SnWO₄(110) deposited on Mg₂Sn(110), coincidence cell 2 was studied in ML-r²SCAN+rVV10 with HSE06 band edges, where its valence band offset of SnWO₄ with respect to Mg₂Sn equals -1.98 eV.
a-SrTeSeS (atomic ratio Sr:Te:Se:S = 22:6:46:26) was studied in ML-r²SCAN+rVV10 (remark: a learned potential made the glass), where its formation energy E_f equals -0.66 eV atom⁻¹.